Surrogate-model predictions for known or invented materials (not calculations)

## P-62m Yb3Si5(10-10) on C2/m CuAl(11-2)
ML-r2SCAN+rVV10 results
remark: this method failed a lab check
work of separation: 2.41 J/m²

## NbC(100) [Fm-3m] on Fe3Al(110) [Fm-3m]
ML-r2SCAN+rVV10 results
remark: this method failed a lab check
work of separation: 2.97 J/m²

## Pm(0001) [P63/mmc] on SiC(100) [F-43m], lattice match 2
ML-r2SCAN+rVV10 results
remark: this method failed a lab check
work of separation: 4.53 J/m²

## NbAs(101) [I41md] on BAs(110) [F-43m]
ML-r2SCAN+rVV10 results
remark: this method failed a lab check
work of separation: 1.98 J/m²

## Ru(10-10) [P63/mmc] on Ga2AsP(100) [P-4m2] [zincblende (110)], lattice match 2
ML-r2SCAN+rVV10 results
remark: this method failed a lab check
work of separation: 3.22 J/m²

## NbAu2(10-10) [P6/mmm] on Sc4C3(110) [I-43d]
ML-r2SCAN+rVV10 results
remark: this method failed a lab check
work of separation: 3.68 J/m²

## SrSb2O6(11-20) [P-31m] on BiAlO3(11-20) [R3c]
ML-r2SCAN+rVV10 results
remark: this method failed a lab check
work of separation: 2.09 J/m²

## NdSF(001) [P4/nmm] on Ga4GeO8(001) [C2/m]
ML-r2SCAN+rVV10 results
remark: this method failed a lab check
work of separation: 1.01 J/m²

## Hf2S(0001) [P63/mmc] on Li2ZrF6(20-21) [P-31m]
ML-r2SCAN+rVV10 results
remark: this method failed a lab check
work of separation: 0.99 J/m²

## BiTaO4(010) [Pnna] on Ti3AlC2(0001) [P63/mmc], lattice match 2
ML-r2SCAN+rVV10 results
remark: this method failed a lab check
work of separation: 3.38 J/m²

## HfRu(100) [Pm-3m] on La4Ti3O12(10-14) [R-3]
ML-r2SCAN+rVV10 results
remark: this method failed a lab check
work of separation: 2.16 J/m²

## PtAl(100) [P213] on MgB4(001) [Pnma]
ML-r2SCAN+rVV10 results
remark: this method failed a lab check
work of separation: 2.66 J/m²

## Bi2MgO6(100) [P42/mnm] on Li3As(0001) [P63/mmc]
ML-r2SCAN+rVV10 results
remark: this method failed a lab check
work of separation: 2.76 J/m²

## Nb2O5(100) [C2/c] on Na2Te(110) [Fm-3m]
ML-r2SCAN+rVV10 results
remark: this method failed a lab check
work of separation: 0.58 J/m²

## TmMg(110) [Pm-3m] on Nb3Pt(110) [Pm-3n]
ML-r2SCAN+rVV10 results
remark: this method failed a lab check
work of separation: 3.43 J/m²

## I4/mmm TiAl3(112) on R-3m CuAlO2(11-20)
ML-r2SCAN+rVV10 results
remark: this method failed a lab check
work of separation: 1.58 J/m²

## PtTe(0001) [R-3m] on YbSi2(11-20) [P6/mmm]
ML-r2SCAN+rVV10 results
remark: this method failed a lab check
work of separation: 0.83 J/m²

## SrMg2N2(0001) [P-3m1] on Ti2Se(100) [Pnnm]
ML-r2SCAN+rVV10 results
remark: this method failed a lab check
work of separation: 1.69 J/m²

## BaPd(010) [Cmcm] on RbCl(100) [Fm-3m]
ML-r2SCAN+rVV10 results
remark: this method failed a lab check
work of separation: 0.26 J/m²

## Ba2ZrS4(001) [I4/mmm] on SrMg(100) [Pm-3m], lattice match 2
ML-r2SCAN+rVV10 results
remark: this method failed a lab check
work of separation: 0.92 J/m²

## BaSnF6(10-10) [R-3] on TmN(100) [Fm-3m]
ML-r2SCAN+rVV10 results
remark: this method failed a lab check
work of separation: 0.93 J/m²

## PaN(100) [Fm-3m] on BaSe(100) [Fm-3m]
ML-r2SCAN+rVV10 results
remark: this method failed a lab check
work of separation: 0.78 J/m²

## LiF(100) [Fm-3m] on Zr2Se(010) [Pnnm]
ML-r2SCAN+rVV10 results
remark: this method failed a lab check
work of separation: 0.61 J/m²

## Bi2O2Se(101) [I4/mmm] on Nb3Te(111) [Pm-3n]
ML-r2SCAN+rVV10 results
remark: this method failed a lab check
work of separation: 2.65 J/m²

## Cmcm CaSO4(001) on P21/c Ba2TiO4(001)
ML-r2SCAN+rVV10 results
remark: this method failed a lab check
work of separation: 0.76 J/m²

## P63/mmc Nd(0001) on P63/mmc BN(0001), fit 2
ML-r2SCAN+rVV10 results
remark: this method failed a lab check
work of separation: 0.50 J/m²

## Si3N4(10-10) [P31c] on ScNiSb(110) [F-43m]
ML-r2SCAN+rVV10 results
remark: this method failed a lab check
work of separation: 2.41 J/m²

## CdSe(10-10) [P63mc] on BaSi2O5(100) [Pnma]
ML-r2SCAN+rVV10 results
remark: this method failed a lab check
work of separation: 0.39 J/m²

## BiFeO3(11-20) [R3c] on CsMnF3(110) [Pm-3m]
ML-r2SCAN+rVV10 results
remark: this method failed a lab check
work of separation: 1.52 J/m²

## MoTe2(0001) [P63/mmc] on SnO2(100) [P42/mnm], lattice match 4
ML-r2SCAN+rVV10 results
remark: this method failed a lab check
work of separation: 0.36 J/m²

## InSb(100) [F-43m] on Mo(110) [Im-3m]
ML-r2SCAN+rVV10 results
remark: this method failed a lab check
work of separation: 2.54 J/m²

## Fm-3m KCl(100) on R-3 Mo3Te4(10-11)
ML-r2SCAN+rVV10 results
remark: this method failed a lab check
work of separation: 0.24 J/m²